Estimated by a model fitted to DFT

{"formula": "diamond cubic Si", "sg": "Fd-3m", "case": "Zn on Si's site next to interstitial Mn", "xc": "surrogate hybrid DFT (HSE06)", "remark": "shallow levels aren't counted", "(+1/0) donor level above the valence band [eV]": 0.43}
{"formula": "α-quartz SiO2", "case": "Lu-for-Si substitution complexed with an O self-interstitial", "xc": "surrogate hybrid DFT (HSE06)", "remark": "shallow levels aren't counted", "(+2/+1) double donor level above the valence band [eV]": 0.55}
{"formula": "monoclinic HfO2", "sg": "P21/c", "case": "Te on O's site next to interstitial N", "xc": "estimated hybrid DFT (HSE06)", "remark": "shallow levels aren't counted", "(+1/-1) transition level above the valence band [eV]": 2.84}
{"formula": "2H-MoS2", "sg": "P63/mmc", "case": "Ca on Mo's site next to Nb on Mo's site", "xc": "ML-hybrid DFT (HSE06)", "remark": "shallow levels aren't counted", "(0/-1) acceptor level above the valence band [eV]": 0.2}
{"formula": "Si2N2O", "sg": "Cmc21", "case": "As on O's site next to a vacancy of N", "xc": "estimated hybrid DFT (HSE06)", "remark": "shallow levels aren't counted", "(0/-1) acceptor level above the valence band [eV]": 3.83}
{"formula": "hexagonal La2O3", "case": "Ga-for-O substitution complexed with a Zr-for-La substitution", "xc": "ML-estimated hybrid DFT (HSE06)", "remark": "shallow levels aren't counted", "(+1/0) donor level above the valence band [eV]": 3.05}
{"formula": "hafnon (HfSiO4)", "case": "Mg-for-Hf substitution complexed with a Mn-for-Si substitution", "xc": "surrogate hybrid DFT (HSE06)", "remark": "shallow levels aren't counted", "(0/-1) acceptor level above the valence band [eV]": 1.26}
{"formula": "ordered Hf0.5Zr0.5O2", "sg": "#7", "case": "Ca-for-Zr substitution complexed with a Ga-for-Hf substitution, an ordered alloy", "xc": "surrogate hybrid DFT (HSE06)", "remark": "shallow levels aren't counted", "(-1/-3) transition level above the valence band [eV]": 1.62}
{"formula": "sapphire (Al2O3)", "case": "La-for-Al substitution complexed with a P-for-Al substitution", "xc": "ML-hybrid DFT (HSE06)", "remark": "shallow levels aren't counted", "(+3/+2) triple donor level above the valence band [eV]": 0.14}
{"formula": "4H-SiC", "sg": "#186", "case": "Ru-for-Si substitution complexed with an O interstitial defect", "xc": "estimated hybrid DFT (HSE06)", "remark": "shallow levels aren't counted", "(0/-1) acceptor level above the valence band [eV]": 2.36}
{"formula": "cubic Y2O3", "case": "Cl-for-O substitution complexed with a N-for-O substitution", "xc": "ML-hybrid DFT (HSE06)", "remark": "shallow levels aren't counted", "(+1/0) donor level above the valence band [eV]": 2.21}
{"formula": "ZrSiO4", "sg": "#141", "case": "Mo-for-Zr substitution complexed with a Li interstitial defect", "xc": "ML-hybrid DFT (HSE06)", "remark": "shallow levels aren't counted", "(0/-1) acceptor level above the valence band [eV]": 5.68}